Machine-learning estimates, not calculations

2H-AlN, defect pair of In replacing Al and Mn replacing Al (InAl–MnAl)
functional: ML-predicted HSE06 hybrid DFT
binding energy E_b (Fermi level at the conduction band minimum, energy released on pairing): -0.02 eV